Task: estimate the ML-r²SCAN with HSE06 band edges result for a Sr antisite on the Mg site in SrMgO2 (Pna21, no. 33) (at the chemical potential limit most favorable to the defect) (remark: further charges may be stable).
Answer: formation energy with Fermi level in mid gap 1.08 eV